These calculated values have been blurred a little, so none is exact

At the approximate hybrid DFT (HSE06) level, a pair made of interstitial fluorine and an aluminum-on-hafnium substitution in m-HfO2 (remark: Al_Hf–F_i(0) can rearrange into a lower defect; Al_Hf–F_i can rearrange into a lower defect; the host may rearrange around Al_Hf(+1); F_i(+1) can rearrange into a lower defect; F_i can rearrange into a lower defect) shows a binding energy (positive if they attract) (Fermi level at the host's own trapped hole's level) of 0.97 eV.
According to approximate hybrid DFT (HSE06), B on Ga's site next to Te on As's site in zinc-blende GaAs (F-43m) has a binding energy (positive if they attract) (Fermi level at the conduction band's bottom) of 0.36 eV.
According to approximate hybrid DFT (HSE06), a pair made of a silicon-on-aluminum substitution and a hafnium-on-aluminum substitution in AlN has a binding energy (positive if they attract) (Hf_Al(-1) + Si_Al(+1) → Hf_Al–Si_Al(0)) of 1.1 eV.
At the approximate hybrid DFT (HSE06) level, a pair made of a silicon-on-gallium substitution and a fluorine-on-oxygen substitution in ZnGaInO4 (P2/m) (ordered alloy phase) shows a binding energy (positive if they attract) (F_O(+1) + Si_Ga(+1) → F_O–Si_Ga(+2)) of -0.38 eV.
According to approximate hybrid DFT (HSE06), a pair made of a phosphorus-on-tellurium substitution and a phosphorus-on-tellurium substitution in CdTe (remark: the host may rearrange around P_Te(+1)) has a binding energy (positive if they attract) (P_Te(+1) + P_Te(+1) → P_Te–P_Te(+2)) of 0.87 eV.
At the approximate hybrid DFT (HSE06) level, a pair made of interstitial hydrogen and interstitial hydrogen in GaN shows a binding energy (positive if they attract) (H_i(-1) + H_i(+1) → H_i–H_i(0)) of 1.97 eV.
According to approximate hybrid DFT (HSE06), a pair made of interstitial copper and a nitrogen-on-oxygen substitution in quartz (SiO2) (P3221) has a binding energy (positive if they attract) (N_O(0) + Cu_i(+2) → N_O–Cu_i(+2)) of 0.49 eV.
At the approximate hybrid DFT (HSE06) level, a pair made of interstitial hydrogen and an arsenic vacancy defect in cubic BAs (F-43m) (remark: v_As–H_i(0) can rearrange into a lower defect; v_As–H_i can rearrange into a lower defect; v_As(0) can rearrange into a lower defect) shows a binding energy (positive if they attract) (between neutral defects) of 3.39 eV.
At the approximate hybrid DFT (HSE06) level, N on O's site next to Ta on Hf's site in HfZrO4 (Pc) (an ordered alloy) (remark: the host may rearrange around N_O–Ta_Hf(+6); N_O–Ta_Hf(+6) may not be converged; the host may rearrange around N_O(+7); N_O(+7) may not be converged) shows a binding energy (positive if they attract) (Fermi level at the host's own trapped hole's level) of -0.71 eV.
According to approximate hybrid DFT (HSE06), a pair made of a zinc vacancy defect and a copper-on-zinc substitution in ZnO has a binding energy (positive if they attract) (Cu_Zn(0) + v_Zn(-1) → Cu_Zn–v_Zn(-1)) of 0.69 eV.
According to approximate hybrid DFT (HSE06), a pair made of a zirconium-on-gallium substitution and a carbon-on-oxygen substitution in beta-Ga2O3 (C2/m) has a binding energy (positive if they attract) (C_O(0) + Zr_Ga(+1) → C_O–Zr_Ga(+1)) of -0.71 eV.
At the approximate hybrid DFT (HSE06) level, S on Si's site next to a vacancy of Si in diamond cubic Si (Fd-3m) shows a binding energy (positive if they attract) (S_Si(0) + v_Si(-1) → S_Si–v_Si(-1)) of 2.61 eV.
According to approximate hybrid DFT (HSE06), Be on B's site next to Si on B's site in h-BN (P63/mmc) has a binding energy (positive if they attract) (between neutral defects) of 4.18 eV.
At the approximate hybrid DFT (HSE06) level, a pair made of a zinc-on-indium substitution and a titanium-on-indium substitution in bixbyite In2O3 shows a binding energy (positive if they attract) (Fermi level at the conduction band's bottom) of 0.65 eV.
According to approximate hybrid DFT (HSE06), Be on In's site next to O on P's site in zinc-blende InP (F-43m) has a binding energy (positive if they attract) (Be_In(-1) + O_P(+1) + 2 h⁺ → Be_In–O_P(+2)) of 1.06 eV.
At the approximate hybrid DFT (HSE06) level, a pair made of a zinc-on-aluminum substitution and a silicon-on-aluminum substitution in corundum (Al2O3) shows a binding energy (positive if they attract) (Si_Al(+1) + Zn_Al(-1) → Si_Al–Zn_Al(0)) of 0.62 eV.